A machine-learned model estimated all of the following values to approximate the stated functional; they are not calculations or measurements. Some random noise has been added.

Surrogate r2SCAN+rVV10 | the Cu(111)/C40-type TaSi2(0001) interface with 7.6 atoms of O per square nanometre (remark: this method has passed no lab check, and failed one on pairs that react) | relaxed work of separation (cost per unit area of detaching the film, with the impurity on the more favourable face) | 1.2 J/m²
The value we adopt for the surrogate r2SCAN relaxed work of separation (impurity left on the energetically preferred surface) of the Pt(111)/CuAl2-type Ni2B(101) interface after the addition of B at 11.5 atoms per nm² (remark: not checked against measurements) is 3.4 J/m².
Q: What is the surrogate r2SCAN segregation energy (energy change on moving the dopant from inside the semiconductor to its most stable interface site) for an interface between Cr and Si(111) containing Sn on the Si sublattice (remark: an idealized interface)? A: -0.36 eV.
At the surrogate r2SCAN level, the dopant segregation energy (positive if the dopant prefers the semiconductor interior to every interface site) for the NbNi3 (relaxed from COD 1522733)/Ge(111) heterointerface hosting Be substituting for Ge (remark: an idealized interface) is about -0.9 eV.
The surrogate HSE06 number for the binding energy of a complex of H substituting for Ge and interstitial Ag at nearest-neighbour separation in SiGe, ordered as zinc blende (the real alloy is random) (remark: all defects neutral) is about 2.9 eV.
Surrogate HSE06 predicts the pair stabilization energy (energy saved by combining two neutral defects into a neutral complex) for a single Zn interstitial and an interstitial Ta atom in adjacent positions in the Si lattice to be 0.67 eV.
Evaluating the interface segregation energy for Sb at a site normally held by Si sitting between the YAs (rock salt) film and the Si(001) surface (remark: an idealized interface) with surrogate r2SCAN gives -1.73 eV.
We consider an interface between Pt2Si and SiGe(001) containing the Mn_i defect (remark: an idealized interface), for which the surrogate r2SCAN bulk-to-interface segregation energy is about -0.63 eV.
